Learned estimates of DFT results:

compound; functional; remark; energy of formation ΔE_f [eV/atom]
amorphous Se86S14; ML-r²SCAN+rVV10; a learned potential made the glass; 0.09
amorphous Nb–N (71 at.% Nb and 29 at.% N); ML-r2SCAN meta-GGA; a learned potential made the glass; -0.58
amorphous HfTiNbTaOx (Hf:Ti:Nb:Ta = 34:28:19:19); ML-r²SCAN+rVV10; a learned potential made the glass; -3.29
amorphous Si65Ca27Y8 oxynitride with 32% N; ML-r²SCAN+rVV10; a learned potential made the glass; -2.54